| formula | space group | functional | Young's modulus [GPa] |
|---|---|---|---|
| La8Mg2NbZn5 | Pm | ML-r²SCAN | 49.3 |